This document contains no calculations or measurements, only machine-learned estimates of what each named method would give. Some random noise has been added.

The table lists the ML-estimated r2SCAN work of separation (relaxed, with the impurity staying on whichever surface gives the lower energy) for the Ag(111)/TiN(001) (rock salt structure) interface with 7.1 atoms of Cl per square nanometre (remark: not checked against measurements) as 0.42 J/m2.
Checked the ML-estimated HSE06 total binding energy (energy released on assembling the neutral cluster from isolated neutral defects) for a dopant-vacancy complex of composition AlAs3V in silicon and got 6.4 eV.
Here the neutral-interstitial binding energy for a single Pt interstitial held at the dopant-decorated vacancy B4V in germanium is given by ML-estimated HSE06 as 3.6 eV.
For an interface holding 0.56 ML of C between Au(111) and Ti-ended Ti2SC(0001) (211 MAX structure) (remark: not checked against measurements), ML-estimated r2SCAN gives the work of separation (relaxed separated slabs minus the joined interface, per unit area, with the impurity on its preferred side) as 0.95 J/m2.
According to ML-estimated HSE06, the defect binding energy (pair and separate parts all uncharged, positive means bound) for the first-neighbour pair formed by interstitial B and the Te-on-C substitution in SiC (F-43m) equals about -0.5 eV.
With ML-estimated r2SCAN, the best-site segregation energy for an interface between Zr5Si3 (Mn5Si3 type) and Ge(110) containing an extra Na atom between lattice sites (remark: an idealized interface) is -1.7 eV.
For the Sc_i defect attached to a complex of one vacancy and four Bi on adjoining lattice sites in silicon, the interstitial binding energy (relative to the existing neutral cluster and a distant neutral interstitial, positive if bound) at the ML-estimated HSE06 level of theory is 0.8 eV.
ML-estimated r2SCAN | the B interstitial at the Si(001) face beneath a layer of ZrGe2 (remark: an idealized interface) | interface segregation energy | -2.43 eV
For reference, the ML-estimated r2SCAN+rVV10 relaxed work of separation (cost per unit area of detaching the film, with the impurity on the more favourable face) for Au(111) in contact with rutile-type RuO2(101) across an interface containing C at 6.2 atoms per nm² (remark: this method has passed no lab check, and failed one on pairs that react) is about 0.28 J/m2.
